Output of a DFT surrogate for known or invented materials (not simulated directly)

ML-r2SCAN+rVV10 run on Bi (01-12)–1L-BiOBr interface finished: unrelaxed work of separation = 0.25 J/m²
ML-r2SCAN+rVV10 run on monolayer HfSe2 on Sc(10-10) finished: unrelaxed work of separation = 2.23 J/m²
ML-r2SCAN+rVV10 run on monolayer GaSe on NbSe2 finished: unrelaxed work of separation = 0.26 J/m²
ML-r2SCAN+rVV10 run on Pd (111)–1L-PtTe2 interface finished: unrelaxed work of separation = 1.93 J/m²
ML-r2SCAN+rVV10 run on CuZn (110)–1L-PtSe2 interface finished: unrelaxed work of separation = 0.92 J/m²
ML-r2SCAN+rVV10 run on NbS2–1L-SnSe interface finished: unrelaxed work of separation = 0.49 J/m²
ML-r2SCAN+rVV10 run on VSe2–1L-PdS2 interface finished: unrelaxed work of separation = 0.30 J/m²
ML-r2SCAN+rVV10 run on PtTe–1L-MoSi2N4 interface finished: unrelaxed work of separation = 0.30 J/m²
ML-r2SCAN+rVV10 run on AuIn2 (111)–1L-MoSe2 interface finished: unrelaxed work of separation = 0.44 J/m²
ML-r2SCAN+rVV10 run on monolayer WSSe (S side down) on PtTe2 finished: unrelaxed work of separation = 0.29 J/m²
ML-r2SCAN+rVV10 run on Pd (111)–1L-MoTe2 interface finished: unrelaxed work of separation = 1.59 J/m²
ML-r2SCAN+rVV10 run on Hf (0001)–1L-SnO interface finished: unrelaxed work of separation = 1.58 J/m²
ML-r2SCAN+rVV10 run on Zn (0001)–1L-Bi2Te3 interface finished: unrelaxed work of separation = 0.45 J/m²
ML-r2SCAN+rVV10 run on NbC (100)–1L-α-In2Se3 (octahedral In down) interface finished: unrelaxed work of separation = 0.87 J/m²
ML-r2SCAN+rVV10 run on Cu (110)–1L-phosphorene interface finished: unrelaxed work of separation = 1.67 J/m²
ML-r2SCAN+rVV10 run on Al (111)–1L-TiS3 interface finished: unrelaxed work of separation = 1.41 J/m²
ML-r2SCAN+rVV10 run on Au (100)–1L-BiOBr interface finished: unrelaxed work of separation = 0.41 J/m²
ML-r2SCAN+rVV10 run on monolayer α-In2Se3 (tetrahedral In down) on Mo(110) finished: unrelaxed work of separation = 5.17 J/m²
ML-r2SCAN+rVV10 run on TaN (100)–1L-BiOCl interface finished: unrelaxed work of separation = 1.20 J/m²
ML-r2SCAN+rVV10 run on monolayer ZrSe2 on Nb(100) finished: unrelaxed work of separation = 2.59 J/m²
ML-r2SCAN+rVV10 run on Al (110)–1L-α-In2Se3 (tetrahedral In down) interface finished: unrelaxed work of separation = 0.71 J/m²
ML-r2SCAN+rVV10 run on Al (100)–1L-WSSe (Se side down) interface finished: unrelaxed work of separation = 0.37 J/m²
ML-r2SCAN+rVV10 run on TaS2–1L-WSe2 interface finished: unrelaxed work of separation = 0.35 J/m²
ML-r2SCAN+rVV10 run on Pb (100)–1L-α-In2Se3 (tetrahedral In down) interface finished: unrelaxed work of separation = 0.28 J/m²
ML-r2SCAN+rVV10 run on In (101)–1L-WSi2N4 interface finished: unrelaxed work of separation = 0.32 J/m²
ML-r2SCAN+rVV10 run on monolayer PbI2 on Cd(0001) finished: unrelaxed work of separation = 0.26 J/m²
ML-r2SCAN+rVV10 run on Al (110)–1L-Bi2Se3 interface finished: unrelaxed work of separation = 1.12 J/m²
ML-r2SCAN+rVV10 run on PtTe2–1L-SnSe interface finished: unrelaxed work of separation = 0.39 J/m²
ML-r2SCAN+rVV10 run on In (001)–1L-ZrNCl interface finished: unrelaxed work of separation = 0.29 J/m²
ML-r2SCAN+rVV10 run on NbS2–1L-BiOCl interface finished: unrelaxed work of separation = 0.22 J/m²
ML-r2SCAN+rVV10 run on monolayer MoSSe (S side down) on ZrSiSe finished: unrelaxed work of separation = 0.30 J/m²
ML-r2SCAN+rVV10 run on monolayer TiS3 on TaC(100) finished: unrelaxed work of separation = 0.99 J/m²